ML-r2SCAN gives ordered Sn$_{0.5}$Si$_{0.5}$C (Pna2$_1$) (temperature: 300) a mean lattice thermal conductivity with one isotope of each element at 300 K by the Boltzmann equation in r2SCAN of 87 W/(m K).
ML-r2SCAN predicts that Sr$_4$CuAs$_2$O$_{10}$ (Pca2$_1$) has a mean lattice thermal conductivity with one isotope of each element at 300 K by the Boltzmann equation in r2SCAN of 1.00 W/(m K).
ML-r2SCAN predicts that mikasaite (ferric sulfate) (at 300 K) has an isotopically pure lattice thermal conductivity of 1.30 W/(m K).
ML-r2SCAN gives Sr$_5$Re$_3$O$_{15}$I (P6$_3$cm) (at 300 K) an isotopically pure lattice thermal conductivity of 0.85 W/(m K).
ML-r2SCAN predicts that InTaO4 (I41md) has a mean lattice thermal conductivity with one isotope of each element at 300 K by the Boltzmann equation in r2SCAN of 10.1 W/(m K).
ML-r2SCAN predicts that MgSe (F-43m) (temperature: 300) has a mean lattice thermal conductivity with one isotope of each element at 300 K by the Boltzmann equation in r2SCAN of 30.9 W/(m K).
ML-r2SCAN predicts that RbRaPrWO6 (F-43m) (temperature: 300) has a mean lattice thermal conductivity with one isotope of each element at 300 K by the Boltzmann equation in r2SCAN of 2.53 W/(m K).
ML-r2SCAN predicts that ZrSi$_2$O$_6$ (Pbcn) (temperature: 300) has a mean lattice thermal conductivity with one isotope of each element at 300 K by the Boltzmann equation in r2SCAN of 6.9 W/(m K).
ML-r2SCAN+rVV10 predicts that LuTa$_2$AuO$_7$ (Pmmn) (at 300 K) has an isotopically pure lattice thermal conductivity of 2.79 W/(m K).
ML-r2SCAN gives Ag$_2$CdBe$_3$Ga$_2$S$_8$ (P1) (at 300 K) an isotopically pure lattice thermal conductivity of 3.3 W/(m K).
ML-r2SCAN+rVV10 gives copper niobium sulfide (P2) (temperature: 300) a mean lattice thermal conductivity with one isotope of each element at 300 K by the Boltzmann equation in r2SCAN of 3.05 W/(m K).
ML-r2SCAN+rVV10 predicts that Zn$_4$Si$_8$O$_{17}$(BO$_3$)$_2$ (P1) has a mean lattice thermal conductivity with one isotope of each element at 300 K by the Boltzmann equation in r2SCAN of 3.3 W/(m K).
ML-r2SCAN predicts that PbCr$_2$O$_3$F$_2$ (P31m) (at 300 K) has an isotopically pure lattice thermal conductivity of 5.2 W/(m K).
ML-r2SCAN gives InGeTaO$_6$ (P4$_2$nm) (temperature: 300) a mean lattice thermal conductivity with one isotope of each element at 300 K by the Boltzmann equation in r2SCAN of 12.9 W/(m K).
ML-r2SCAN gives MgPdO$_2$ (P1) (temperature: 300) a mean lattice thermal conductivity with one isotope of each element at 300 K by the Boltzmann equation in r2SCAN of 23.7 W/(m K).
ML-r2SCAN predicts that K$_2$NaInAs$_2$ (Ibam) has a mean lattice thermal conductivity with one isotope of each element at 300 K by the Boltzmann equation in r2SCAN of 1.49 W/(m K).